# Surrogate-model predictions for known or invented materials (not simulated directly)

Calculations on amorphous Zn57Ga25W18 oxide with ML-r2SCAN+rVV10 (remark: a learned potential made the glass) yield a mass density (ρ) of 5.79 g/cc.
Calculations on Sr3SiO5(110) on top of GeSe(100) with ML-r2SCAN+rVV10 with HSE06 band edges yield a VBO (film − the substrate) of -1.45 eV.
With ML-DFT (r2SCAN), we obtain for a (10-11)-oriented surface of Ag3Zn3In in P63/m a workfunction of 4.29 eV.
Calculations on SrIn2ZrN4 in Cmcm with ML-DFT (r2SCAN) yield a predicted energy gap of 1.46 eV.
Calculations on amorphous HfO1.479N0.347 with ML-r2SCAN+rVV10 (remark: a learned potential made the glass) yield a mass density (ρ) of 9.80 g/cc.
With ML-r2SCAN with HSE06's shift, we obtain for amorphous Al78Bi22 oxide (remark: a learned potential made the glass; this method failed a lab check) a predicted Eg (Tauc) of 4.20 eV.
Calculations on Al on Sn's site in CdSnAsP in I212121 with ML-r2SCAN+rVV10 with HSE06 band edges (remark: further charges may be stable) yield a (1−/0) charge transition level above the VBM of 0.01 eV.
Calculations on Ba2GaAsN in P21/m with ML-r2SCAN+rVV10 yield a K0 of 43.0 GPa.
Calculations on amorphous Sb oxynitride with 28% N with ML-DFT (r2SCAN) (remark: a learned potential made the glass) yield a per-atom formation energy of -1.24 eV atom⁻¹.
Calculations on a (111)-oriented surface of Ba2Al2Te5 in Aea2 (from the bulk band edges) with ML-hybrid DFT (HSE06) yield an ionization energy of 5.27 eV.
Calculations on Sb solute in Au at 450 K with ML-DFT (r2SCAN) yield a free energy of solute segregation to grain boundaries of -0.38 eV.
With ML-DFT (r2SCAN), we obtain for a neutral Pd vacancy in CaPd2Ge2 in I4/mmm (under palladium-rich conditions) a defect formation enthalpy ΔHf of 1.42 eV.
Calculations on SrHf0.5Ti0.5O3/Sr0.5Ca0.5Hf0.25Sn0.75O3 on SrTiO3(001) with an ML model of a dielectric-dependent hybrid with spin–orbit coupling (remark: this method failed a lab check) yield a CBO (second layer − the first layer) of 0.46 eV.
Calculations on HfS2(0001) on top of trigonal SiO2(01-11) with ML-r2SCAN+rVV10 with HSE06 band edges yield a VBO (film − the substrate) of 2.96 eV.
With ML-DFT (r2SCAN), we obtain for amorphous Zr59Y23Ti18 (remark: a learned potential made the glass) an energy of formation ΔEf of 0.19 eV atom⁻¹.
Calculations on a (21-31)-oriented surface of CsK2Cl3O12 in P-62m with ML-DFT (r2SCAN) yield a surface energy γ of 0.16 J m⁻².
Calculations on amorphous Mn88La6Mo6 oxide with ML-DFT (r2SCAN) (remark: a learned potential made the glass) yield a static dielectric constant of 13.6.
With ML-r2SCAN with HSE06 band edges, we obtain for the ScAg4/Ga2AsP(001) contact (remark: this method failed a lab check) an Ec − EF at the interface of 0.80 eV.
With ML-r2SCAN+rVV10, we obtain for amorphous Ca0.42Si0.36Al0.22O0.862N0.406 (remark: a learned potential made the glass) a Young's modulus of 106 GPa.
Calculations on Ca3Zn3Br7Cl5 in P-1 with ML-hybrid DFT (HSE06) yield a predicted energy gap of 5.19 eV.
Calculations on a substitutional Zn impurity at the Ca site in Ca3PoO6 in R-3 with ML-r2SCAN with HSE06 band edges (remark: further charges may be stable) yield a (0/1+) charge transition level above the VBM of 1.05 eV.
Calculations on HoAs(100) with a Pd13Te3(100) overlayer with ML-r2SCAN+rVV10 (remark: this method failed a lab check) yield a work of interfacial separation of 2.20 J m⁻².
With ML-r2SCAN+rVV10 with HSE06 band edges, we obtain for a substitutional C impurity at the N site in Ba3SbN in P63/mmc (remark: further charges may be stable) a (1−/0) charge transition level above the VBM of 0.80 eV.
Calculations on Bi3O4 in P-1 with ML-r2SCAN+rVV10 yield a formation energy from the elements of -1.22 eV atom⁻¹.
With ML-DFT (r2SCAN), we obtain for a dilute Nb solute in Rh in Fm-3m an enthalpy of solution from the pure element of -2.01 eV.
With ML-r2SCAN+rVV10, we obtain for CaBi2S4 in Pnma a hole eff. mass of 1.13 m0.
Calculations on AgAsO3 in Pca21 with ML-r2SCAN+rVV10 yield a formation energy from the elements of -0.96 eV atom⁻¹.
With ML-DFT (r2SCAN), we obtain for H solute in Ag at 700 K a free energy of solute segregation to grain boundaries of 0.01 eV.
Calculations on FeTe5 in Cmmm with ML-hybrid DFT (HSE06) yield a predicted energy gap of 0.00 eV.
Calculations on AgMg(110)/SiO2(111) (α-cristobalite structure) with ML-r2SCAN+rVV10 (remark: this method failed a lab check) yield a work of separation (WoS) of 0.98 J m⁻².
With ML-DFT (r2SCAN), we obtain for the (20-3) surface of Pd2Pt5Zn2 in C2/m a workfunction of 5.23 eV.
Calculations on a (01-12)-oriented surface of Sc2ZrReSn4 in R-3m with ML-DFT (r2SCAN) yield a workfunction of 3.97 eV.